Neural-network predictions for known or invented materials (not simulated directly).

ZnMn14CoTh16N32 (space group Pmm2), neutral nitrogen vacancy (VN), N-rich chemical potentials | ML-r²SCAN | ΔEf: 0.93 eV
Y7AlNb8O32 (space group P1), neutral oxygen vacancy (VO), O-rich chemical potentials | ML-r²SCAN | ΔEf: 5.77 eV
C15H14N3O2Pd (space group P-1), neutral hydrogen vacancy (VH), H-rich chemical potentials | ML-r²SCAN | ΔEf: 1.77 eV
BaSr2B3Sb2N3 (space group P321), neutral nitrogen vacancy (VN), N-rich chemical potentials | ML-r²SCAN | ΔEf: 6.72 eV